Estimates for ideal, clean interfaces

compound & theory & remark & interfacial work of separation [J m⁻²] \\
\hline
Cu(111) on N-ended Ti3AlN(111) (antiperovskite structure) & ML-predicted r²SCAN+rVV10 & this method has passed no lab check, and failed one on pairs that react & 2.65 \\
magnesium bromide (0001) [P-3m1] with a lanthanum niobate (22-1) [C2/c] overlayer & ML-predicted r²SCAN+rVV10 & - & 0.32 \\
thorium monophosphide (100) [Fm-3m] with a chromium tetraboride (001) [Pnnm] overlayer & ML-predicted r²SCAN+rVV10 & - & 2.32 \\
zinc (0001) [P6_3/mmc] with a BaPd (010) [Cmcm] overlayer & ML-predicted r²SCAN+rVV10 & - & 1.34 \\
CaZnF4 (112) [I4_1/a] with a tantalum disilicide (10-10) [P6_422] overlayer & ML-predicted r²SCAN+rVV10 & this method failed a lab check: work of separation & 1.5 \\
indium arsenide (110) [F-43m] with a diyttrium carbide (10-14) [R-3m] overlayer & ML-predicted r²SCAN+rVV10 & this method failed a lab check: work of separation & 1.57 \\
copper (100) [Fm-3m] with a PtCoO2 (11-20) [R-3m] overlayer & ML-predicted r²SCAN+rVV10 & - & 2.3 \\
bismuth oxysulfide (021) [Pnnm] with a CoGa (110) [Pm-3m] overlayer & ML-predicted r²SCAN+rVV10 & this method failed a lab check: work of separation & 0.85 \\
silver (110) [Fm-3m] with a SrSn (010) [Cmcm] overlayer & ML-predicted r²SCAN+rVV10 & - & 1.16 \\
PtCoO2 (0001) [R-3m] with a PrMg (110) [Pm-3m] overlayer & ML-predicted r²SCAN+rVV10 & - & 5.32 \\
Pd5B2 (201) [C2/c] with a copper (111) [Fm-3m] overlayer & ML-predicted r²SCAN+rVV10 & - & 3.19 \\
sodium (110) [Im-3m] with a SrPd5 (11-21) [P6/mmm] overlayer & ML-predicted r²SCAN+rVV10 & - & 1.56 \\